Properties predicted by machine learning for real and hypothetical materials (not simulated directly)

According to ML-r2SCAN meta-GGA, Zn₂ZrSi₂ [I4/mmm, No. 139] has a C12 of 92 GPa.
At the ML-r2SCAN meta-GGA level, Cu₄Ta₂Hf [I4/mmm, No. 139] shows a C12 of 155 GPa.
At the ML-r2SCAN meta-GGA level, Ag₆Zn₇Sc₇Sm₂ [P1̄, No. 2] shows a C12 of 63 GPa.
At the ML-r2SCAN meta-GGA level, Au₅GaZn₂Tl₂Ba [Amm2, No. 38] shows a C12 of 53 GPa.
According to ML-r2SCAN meta-GGA, Sn₄AgMn₃Y₂ [P4̄m2, No. 115] has a C12 of 48 GPa.
At the ML-r2SCAN meta-GGA level, Sn₂Nb₃TiN₂ [P3m1, No. 156] shows a C12 of 120 GPa.
According to ML-r2SCAN meta-GGA, AuMn₂Ca₂ [C2/c, No. 15] has a C12 of 33 GPa.
According to ML-r2SCAN meta-GGA, ZnPtNiTi [I4̄m2, No. 119] has a C12 of 181 GPa.
According to ML-r2SCAN meta-GGA, Al₅Mo₃Ti₂ [I4̄, No. 82] has a C12 of 126 GPa.
At the ML-r2SCAN+U level, SnCu₄CrB₆O₁₇ [P1̄, No. 2] shows a C12 of 98 GPa.
At the ML-r2SCAN meta-GGA level, In₅CoNiSr [Imm2, No. 44] shows a C12 of 43 GPa.
At the ML-r2SCAN meta-GGA level, Pb₂Na₂S₃ [R3̄m, No. 166] shows a C12 of 24 GPa.
According to ML-r2SCAN meta-GGA, CrRu₂Si [P6₃/mmc, No. 194] has a C12 of 166 GPa.
According to ML-r2SCAN meta-GGA, NiSrGe₃ [I4mm, No. 107] has a C12 of 53 GPa.
According to ML-r2SCAN meta-GGA, Sc4C2P [P4mm] has a C12 of 70 GPa.
At the ML-r2SCAN meta-GGA level, CaAlF6 [R-3m] shows a C12 of 50 GPa.